Estimated by a model fitted to DFT

{"formula": "Mo2B(101)/CaHCl(001) interface", "xc": "ML-predicted r²SCAN+rVV10", "remark": "this method failed a lab check: work of separation", "ideal work of separation (W_sep) [J m⁻²]": 0.77}
{"formula": "Ca(110)/Bi2SiO5(110) interface", "xc": "ML-predicted r²SCAN+rVV10", "remark": "this method failed a lab check: work of separation", "ideal work of separation (W_sep) [J m⁻²]": 2.74}
{"formula": "R32 Ni3S2(10-11) on I4/mcm W2B(211)", "xc": "ML-predicted r²SCAN+rVV10", "ideal work of separation (W_sep) [J m⁻²]": 3.12}
{"formula": "TaN(10-11) [P-62m]/TiAl3(001) interface", "xc": "ML-predicted r²SCAN+rVV10", "ideal work of separation (W_sep) [J m⁻²]": 3.6}
{"formula": "Imm2 SrSi6N8(100) on C2/c LiTa3O8(010)", "xc": "ML-predicted r²SCAN+rVV10", "ideal work of separation (W_sep) [J m⁻²]": 2.5}
{"formula": "MgB2(10-11)/NdCd(110) interface", "xc": "ML-predicted r²SCAN+rVV10", "ideal work of separation (W_sep) [J m⁻²]": 2.12}
{"formula": "Cmcm HfGe2(010) on C2/c Bi2Ti4O11(100)", "xc": "ML-predicted r²SCAN+rVV10", "remark": "this method failed a lab check: work of separation", "ideal work of separation (W_sep) [J m⁻²]": 0.89}
{"formula": "Ccce AuSn4(001) on Cmcm CsCuO(110)", "xc": "ML-predicted r²SCAN+rVV10", "remark": "this method failed a lab check: work of separation", "ideal work of separation (W_sep) [J m⁻²]": 0.41}
{"formula": "Mg(10-10)/ZrW2(111) interface", "xc": "ML-predicted r²SCAN+rVV10", "ideal work of separation (W_sep) [J m⁻²]": 3.52}
{"formula": "BaSb2O6(10-11)/CdCN2(01-12) interface", "xc": "ML-predicted r²SCAN+rVV10", "ideal work of separation (W_sep) [J m⁻²]": 0.91}
{"formula": "CsCuO(010)/InI(010) interface", "xc": "ML-predicted r²SCAN+rVV10", "ideal work of separation (W_sep) [J m⁻²]": 0.48}
{"formula": "LaCuO3(11-20)/Cd(0001) interface", "xc": "ML-predicted r²SCAN+rVV10", "ideal work of separation (W_sep) [J m⁻²]": 1.44}
{"formula": "NbBO4(110)/RbLuS2(10-14) interface", "xc": "ML-predicted r²SCAN+rVV10", "ideal work of separation (W_sep) [J m⁻²]": 0.36}
{"formula": "Pb(110)/Ti2C(110) interface", "xc": "ML-predicted r²SCAN+rVV10", "ideal work of separation (W_sep) [J m⁻²]": 2.76}
{"formula": "LuS(100)/SrPd5(0001) interface", "xc": "ML-predicted r²SCAN+rVV10", "ideal work of separation (W_sep) [J m⁻²]": 3.09}
{"formula": "cubic CdS(100)/CuRhO2(01-12) interface", "xc": "ML-predicted r²SCAN+rVV10", "ideal work of separation (W_sep) [J m⁻²]": 1.11}